Q: What does ML-DFT (r2SCAN) give for the CoGa/amorphous HfSiO$_{4}$ interface (remark: a learned potential made the glass; this method failed a lab check)?
A: The effective work function is 4.3 eV.

Q: What does ML-DFT (r2SCAN) give for the Mn$_{3}$Co/amorphous Al$_{2}$O$_{3}$ interface, interfacial oxygen 4.5 nm⁻² (remark: a learned potential made the glass; this method failed a lab check)?
A: The effective work function is 4.9 eV.

Q: What does ML-DFT (r2SCAN) give for the Ga$_{3}$Ru/amorphous HfO$_{2}$ interface (remark: a learned potential made the glass; this method failed a lab check)?
A: The effective work function is 3.8 eV.

Q: What does ML-DFT (r2SCAN) give for the crystalline V$_{3}$HfN$_{4}$/amorphous HfO$_{2}$ interface, interfacial oxygen 7 nm⁻² (remark: a learned potential made the glass; this method failed a lab check)?
A: The effective work function is 5.2 eV.

Q: What does ML-DFT (r2SCAN) give for the crystalline Nb$_{3}$HfC$_{4}$/amorphous HfSiO$_{4}$ interface, interfacial oxygen 7 nm⁻² (remark: a learned potential made the glass; this method failed a lab check)?
A: The effective work function is 4.3 eV.

Q: What does ML-DFT (r2SCAN) give for the crystalline Ti$_{3}$Ta/amorphous HfO$_{2}$ interface (remark: a learned potential made the glass; this method failed a lab check)?
A: The effective work function is 3.7 eV.

Task: estimate the ML-DFT (r2SCAN) result for the Mo$_{3}$Mn/amorphous HfO$_{2}$ interface (remark: a learned potential made the glass; this method failed a lab check).
Answer: effective work function 3.8 eV

Task: estimate the ML-DFT (r2SCAN) result for the crystalline PtC/amorphous HfO$_{2}$ interface (remark: a learned potential made the glass; this method failed a lab check).
Answer: effective work function 4.7 eV

Q: What does ML-DFT (r2SCAN) give for TcW on amorphous HfO2 (remark: a learned potential made the glass; this method failed a lab check)?
A: The effective work function is 4.0 eV.

Q: What does ML-DFT (r2SCAN) give for crystalline Mo3HfC4 on amorphous HfO2 with 7 O/nm² between them (remark: a learned potential made the glass; this method failed a lab check)?
A: The effective work function is 4.3 eV.

Q: What does ML-DFT (r2SCAN) give for the crystalline NbRu/amorphous HfO$_{2}$ interface, interfacial oxygen 4.5 nm⁻² (remark: a learned potential made the glass; this method failed a lab check)?
A: The effective work function is 4.4 eV.

Task: estimate the ML-DFT (r2SCAN) result for WNb on amorphous ZrO2 (remark: a learned potential made the glass; this method failed a lab check).
Answer: effective work function 3.9 eV

Q: What does ML-DFT (r2SCAN) give for Fe3Cu on amorphous ZrO2 (remark: a learned potential made the glass; this method failed a lab check)?
A: The effective work function is 4.2 eV.

Task: estimate the ML-DFT (r2SCAN) result for TcTi on amorphous HfO2 (remark: a learned potential made the glass; this method failed a lab check).
Answer: effective work function 3.8 eV

Task: estimate the ML-DFT (r2SCAN) result for the Pt$_{3}$La/amorphous Al$_{2}$O$_{3}$ interface (remark: a learned potential made the glass; this method failed a lab check).
Answer: effective work function 4.2 eV

Q: What does ML-DFT (r2SCAN) give for crystalline Mo3Ta on amorphous HfSiO4 (remark: a learned potential made the glass; this method failed a lab check)?
A: The effective work function is 4.2 eV.

Q: What does ML-DFT (r2SCAN) give for the Mo$_{3}$Ru/amorphous HfSiO$_{4}$ interface (remark: a learned potential made the glass; this method failed a lab check)?
A: The effective work function is 4.2 eV.

Q: What does ML-DFT (r2SCAN) give for crystalline Y3Os on amorphous ZrO2 (remark: a learned potential made the glass; this method failed a lab check)?
A: The effective work function is 3.5 eV.

Q: What does ML-DFT (r2SCAN) give for Co3Be on amorphous ZrO2 (remark: a learned potential made the glass; this method failed a lab check)?
A: The effective work function is 4.2 eV.

Task: estimate the ML-DFT (r2SCAN) result for the MoBe$_{3}$/amorphous ZrO$_{2}$ interface (remark: a learned potential made the glass; this method failed a lab check).
Answer: effective work function 3.9 eV

Q: What does ML-DFT (r2SCAN) give for the LaNb/amorphous SiO$_{2}$ interface (remark: a learned potential made the glass; this method failed a lab check)?
A: The effective work function is 3.1 eV.

Q: What does ML-DFT (r2SCAN) give for crystalline MoZrN2 on amorphous HfO2 with 2 O/nm² between them (remark: a learned potential made the glass; this method failed a lab check)?
A: The effective work function is 4.3 eV.

Q: What does ML-DFT (r2SCAN) give for the Co$_{3}$Si/amorphous ZrO$_{2}$ interface (remark: a learned potential made the glass; this method failed a lab check)?
A: The effective work function is 4.3 eV.

Q: What does ML-DFT (r2SCAN) give for the crystalline TcReZr$_{2}$/amorphous ZrO$_{2}$ interface, interfacial oxygen 2 nm⁻² (remark: a learned potential made the glass; this method failed a lab check)?
A: The effective work function is 3.7 eV.

Task: estimate the ML-DFT (r2SCAN) result for MgPb on amorphous HfO2 (remark: a learned potential made the glass; this method failed a lab check).
Answer: effective work function 3.4 eV

Q: What does ML-DFT (r2SCAN) give for the Co$_{3}$Rh/amorphous HfO$_{2}$ interface (remark: a learned potential made the glass; this method failed a lab check)?
A: The effective work function is 4.4 eV.

Q: What does ML-DFT (r2SCAN) give for the Nb$_{3}$Ag/amorphous SiO$_{2}$ interface (remark: a learned potential made the glass; this method failed a lab check)?
A: The effective work function is 3.9 eV.

Q: What does ML-DFT (r2SCAN) give for the crystalline IrCo/amorphous ZrO$_{2}$ interface (remark: a learned potential made the glass; this method failed a lab check)?
A: The effective work function is 4.8 eV.

Task: estimate the ML-DFT (r2SCAN) result for crystalline Nb3ZrN4 on amorphous ZrO2 (remark: a learned potential made the glass; this method failed a lab check).
Answer: effective work function 3.6 eV

Task: estimate the ML-DFT (r2SCAN) result for the largely disordered V$_{3}$W/amorphous Al$_{2}$O$_{3}$ interface, interfacial oxygen 2 nm⁻² (remark: a learned potential made the glass; this method failed a lab check).
Answer: effective work function 4.0 eV

Q: What does ML-DFT (r2SCAN) give for the Be$_{3}$Ti/amorphous HfO$_{2}$ interface (remark: a learned potential made the glass; this method failed a lab check)?
A: The effective work function is 3.6 eV.

Task: estimate the ML-DFT (r2SCAN) result for the crystalline HfSiC$_{2}$/amorphous HfSiO$_{4}$ interface (remark: a learned potential made the glass; this method failed a lab check).
Answer: effective work function 4.5 eV